Estimated by a model fitted to DFT

Formula	Space group	Case	Theory	Result
monoclinic hafnium(IV) oxide	-	Si on the O site paired with an interstitial F atom	estimated HSE	binding energy E$_{b}$ (Fermi level at the host's own trapped hole's level, isolated defects minus complex) 0.78 eV
SiC	P63mc	Mo migration by the vacancy mechanism, 4H, on C's site, paired with a vacancy of C, charge -1	ML-predicted r²SCAN	migration barrier 4.22 eV